Surrogate-model predictions

[ML-HSE06] CuAu-I ordered InGaAs2, Va_Ga–La_In pair, an ordered alloy: binding energy (positive if they attract) (between neutral defects) = 0.37 eV